ML-r2SCAN+rVV10 predicts that In86Sb14 glass (remark: a learned potential made the glass) has a density of 6.5 g/cm³.

ML-r2SCAN gives amorphous Co66B29Sc5 (remark: a learned potential made the glass) a density of 7.6 g/cm³.

ML-r2SCAN+rVV10 gives amorphous ZnO-MgO (34 mol% MgO, balance ZnO) (remark: a learned potential made the glass) a density of 4.6 g/cm³.

ML-r2SCAN+rVV10 gives amorphous S46Ge31Hf23 (remark: a learned potential made the glass) a density of 6.1 g/cm³.

ML-r2SCAN+rVV10 gives amorphous S47Te28Ge25 (remark: a learned potential made the glass) a density of 3.7 g/cm³.

ML-r2SCAN+rVV10 predicts that amorphous WO3-Ta2O5-ZrO2-TiO2 (molar ratio 49.7:24.2:17.4:8.7) (remark: a learned potential made the glass) has a density of 6.1 g/cm³.

ML-r2SCAN gives Fe61B20Mo10P9 glass (remark: a learned potential made the glass) a density of 7.4 g/cm³.

ML-r2SCAN+rVV10 gives amorphous SnO2-Ta2O5-SiO2 (molar ratio 53.4:24.2:22.4) (remark: a learned potential made the glass) a density of 6.3 g/cm³.